Estimates for ideal, clean interfaces

Compound	Functional	Remark	Result
MnTe(10-10)/AuBr(001) junction	ML-predicted r2SCAN+rVV10	-	work per unit area to separate the interface into two free surfaces 0.23 J/m²
Co<sub>2</sub>FeSi(110)/SrHfO<sub>3</sub>(001) junction	ML-predicted r2SCAN+rVV10	this method failed a lab check: work of separation	work per unit area to separate the interface into two free surfaces 1.92 J/m²
Ni<sub>3</sub>Se<sub>2</sub>(10-11)/Y<sub>2</sub>C<sub>3</sub>(110) junction	ML-predicted r2SCAN+rVV10	-	work per unit area to separate the interface into two free surfaces 1.95 J/m²
HfGe<sub>2</sub>(010)/CaGa<sub>2</sub>As<sub>2</sub>(10-14) junction	ML-predicted r2SCAN+rVV10	this method failed a lab check: work of separation	work per unit area to separate the interface into two free surfaces 1.29 J/m²
Im-3m Nb(110) on P2/c ScNbO4(010)	ML-predicted r2SCAN+rVV10	this method failed a lab check: work of separation	work per unit area to separate the interface into two free surfaces 2.13 J/m²
ZrSe<sub>3</sub>(101)/SrMg<sub>2</sub>As<sub>2</sub>(0001) junction	ML-predicted r2SCAN+rVV10	-	work per unit area to separate the interface into two free surfaces 0.49 J/m²
Si<sub>2</sub>N<sub>2</sub>O(010)/ZnGeO<sub>3</sub>(0001) junction	ML-predicted r2SCAN+rVV10	-	work per unit area to separate the interface into two free surfaces 2.16 J/m²
Immm Ti3B4(001) on F-43m HfPdSn(100)	ML-predicted r2SCAN+rVV10	this method failed a lab check: work of separation	work per unit area to separate the interface into two free surfaces 2.73 J/m²
VNi<sub>3</sub>(001)/Cu<sub>6</sub>Sn<sub>5</sub>(001) junction	ML-predicted r2SCAN+rVV10	-	work per unit area to separate the interface into two free surfaces 3.12 J/m²
Lu(0001)/InP(100) junction	ML-predicted r2SCAN+rVV10	this method failed a lab check: work of separation	work per unit area to separate the interface into two free surfaces 3.07 J/m²
Fm-3m ZrN(100) on P21/c Ag2SiS3(001)	ML-predicted r2SCAN+rVV10	this method failed a lab check: work of separation	work per unit area to separate the interface into two free surfaces 1.08 J/m²
Co<sub>2</sub>B(110)/TiN(100) junction	ML-predicted r2SCAN+rVV10	-	work per unit area to separate the interface into two free surfaces 2.88 J/m²
La(001)/HfO<sub>2</sub>(101) (tetragonal zirconia structure)	ML-predicted r2SCAN+rVV10	this method failed a lab check: a work of adhesion's change between two substrates	reversible work per unit area to separate the interface into two free surfaces 1.4 J/m²
TiGa<sub>3</sub>(112)/AlAs(110) junction	ML-predicted r2SCAN+rVV10	this method failed a lab check: work of separation	work per unit area to separate the interface into two free surfaces 1.24 J/m²
TiO<sub>2</sub>(110) (P4<sub>2</sub>/mnm)/K<sub>2</sub>O(110) junction	ML-predicted r2SCAN+rVV10	-	work per unit area to separate the interface into two free surfaces 0.93 J/m²
Pm-3m HfRu(111) on P63/mmc Hf(10-10)	ML-predicted r2SCAN+rVV10	-	work per unit area to separate the interface into two free surfaces 5.13 J/m²